Estimated by a model fitted to DFT

compound & symmetry & system & theory & remark & result \\
\hline
4H-SiC & - & Al on the Si site next to F on the C site & surrogate HSE06 & - & complex binding energy (positive if bound) for E$_F$ = E$_v$ + E$_g$/2 1.39 eV \\
ZrSiO4 & I41/amd & F on O's site next to Te on O's site & ML-HSE06 & shallow levels aren't counted & charge-state transition level (4+/3+) referenced to the VBM 0.27 eV \\
zinc-blende SiGe & - & B on the Si site next to P on the Ge site, alloy in an ordered configuration & ML-HSE06 & - & complex binding energy (positive if bound) for B$_{\mathrm{Si}}$[-] + P$_{\mathrm{Ge}}$[+] → (B$_{\mathrm{Si}}$–P$_{\mathrm{Ge}}$)[0] 0.3 eV \\
theta-Al$_2$O$_3$ & - & Ga on the Al site next to Co in an interstitial position & estimated HSE06 & - & complex binding energy (positive if bound) for Ga$_{\mathrm{Al}}$[0] + Co$_{\mathrm{i}}$[2+] → (Ga$_{\mathrm{Al}}$–Co$_{\mathrm{i}}$)[2+] -0.04 eV \\